Estimated by a model fitted to DFT

molybdenum diboride (01-12) with a magnesium(0001) overlayer by ML-estimated r2SCAN+rVV10 -> work of interfacial separation 2.67 J m⁻²
nickel monoaluminide (110) with a hafnium(0001) overlayer by ML-estimated r2SCAN+rVV10 -> work of interfacial separation 3.96 J m⁻²
P4/mbm Ta3B2(100) on Pa-3 ZnSe2(100) by ML-estimated r2SCAN+rVV10 (remark: this method failed a lab check: work of separation) -> work of interfacial separation 3.19 J m⁻²
YPt2(111) with a V3S(110) overlayer by ML-estimated r2SCAN+rVV10 -> work of interfacial separation 3.15 J m⁻²
strontium disulfide (001) with an erbium arsenide (100) overlayer by ML-estimated r2SCAN+rVV10 (remark: this method failed a lab check: work of separation) -> work of interfacial separation 0.84 J m⁻²
sodium selenide (111) with a tin(IV) fluoride (001) overlayer by ML-estimated r2SCAN+rVV10 -> work of interfacial separation 0.46 J m⁻²
ScPt3(100) with a NbIr3(110) overlayer by ML-estimated r2SCAN+rVV10 -> work of interfacial separation 5.08 J m⁻²
Im-3m W(110) on Fm-3m ScSb(100) by ML-estimated r2SCAN+rVV10 -> work of interfacial separation 2.67 J m⁻²
film of osmium(0001) on sodium fluoride (110) (rock salt type) by ML-estimated r2SCAN+rVV10 (remark: this method failed a lab check: a work of adhesion's change between two substrates) -> work of separation (WoS) 0.6 J m⁻²
PdCu3(100) with a Zr3Te(100) overlayer by ML-estimated r2SCAN+rVV10 -> work of interfacial separation 3.04 J m⁻²
Bi2OS2(001) with a LaRu2(110) overlayer by ML-estimated r2SCAN+rVV10 (remark: this method failed a lab check: work of separation) -> work of interfacial separation 2.25 J m⁻²
rhodium(III) oxide (001) with a ditantalum nitride (10-10) overlayer by ML-estimated r2SCAN+rVV10 (remark: this method failed a lab check: work of separation) -> work of interfacial separation 4.5 J m⁻²
Pt2B(0001) with a cadmium(0001) overlayer by ML-estimated r2SCAN+rVV10 -> work of interfacial separation 2.82 J m⁻²
hafnium disulfide (0001) with an YCo5(0001) overlayer by ML-estimated r2SCAN+rVV10 (remark: this method failed a lab check: work of separation) -> work of interfacial separation 1.57 J m⁻²
P63/mmc Pr(0001) on P63mc MoN(11-20) by ML-estimated r2SCAN+rVV10 -> work of interfacial separation 3.36 J m⁻²
aluminum phosphide (111)B with a barium tritelluride (100) overlayer by ML-estimated r2SCAN+rVV10 -> work of interfacial separation 0.77 J m⁻²
vanadium monoboride (010) with a cubic lanthanum(100) overlayer by ML-estimated r2SCAN+rVV10 -> work of interfacial separation 2.85 J m⁻²
silica(101) (P41212) with an yttrium diboride (10-10) overlayer by ML-estimated r2SCAN+rVV10 (remark: this method failed a lab check: work of separation) -> work of interfacial separation 2.88 J m⁻²
scandium fluoride (110) with a Ru2Si(100) overlayer by ML-estimated r2SCAN+rVV10 (remark: this method failed a lab check: work of separation) -> work of interfacial separation 0.61 J m⁻²
Pm-3m YPt3(100) on P4mm PbTiO3(100) by ML-estimated r2SCAN+rVV10 (remark: this method failed a lab check: work of separation) -> work of interfacial separation 2.83 J m⁻²
PdCoO2(0001) with a NbRh3(100) overlayer by ML-estimated r2SCAN+rVV10 -> work of interfacial separation 5.66 J m⁻²
scandium(III) selenide (001) with a hafnium monosilicide (110) overlayer by ML-estimated r2SCAN+rVV10 (remark: this method failed a lab check: work of separation) -> work of interfacial separation 1.34 J m⁻²
gold(110) with a chromium(100) overlayer by ML-estimated r2SCAN+rVV10 -> work of interfacial separation 3.6 J m⁻²
osmium monosilicide (100) with a CaIr2P2(10-10) overlayer by ML-estimated r2SCAN+rVV10 -> work of interfacial separation 3.49 J m⁻²
barium tritelluride (101) with a LaZn(111) overlayer by ML-estimated r2SCAN+rVV10 (remark: this method failed a lab check: work of separation) -> work of interfacial separation 2.42 J m⁻²
film of gold(001) on aluminum nitride (10−10) (wurtzite type) by ML-estimated r2SCAN+rVV10 (remark: this method failed its lab check) -> work of separation (WoS) 1.87 J m⁻²
Im-3m Mo(110) on R-3c Ga2O3(01-12) by ML-estimated r2SCAN+rVV10 (remark: this method failed a lab check: work of separation) -> work of interfacial separation 2.61 J m⁻²
potassium iodide (100) with a tantalum triselenide (10-2) overlayer by ML-estimated r2SCAN+rVV10 (remark: this method failed a lab check: work of separation) -> work of interfacial separation 0.21 J m⁻²
film of titanium(0001) on Zr-terminated calcium zirconate (010) (orthorhombic perovskite type) by ML-estimated r2SCAN+rVV10 (remark: this method failed a lab check: a work of adhesion's change between two substrates) -> work of separation (WoS) 2.43 J m⁻²
Ta3Al2C(110) with a lanthanum dihydride (110) overlayer by ML-estimated r2SCAN+rVV10 -> work of interfacial separation 1.97 J m⁻²
Gd2BiO2(001) with a CuAl(001) overlayer by ML-estimated r2SCAN+rVV10 -> work of interfacial separation 2.29 J m⁻²
trinickel diselenide (10-11) with a Ba3SnO(100) overlayer by ML-estimated r2SCAN+rVV10 -> work of interfacial separation 1.6 J m⁻²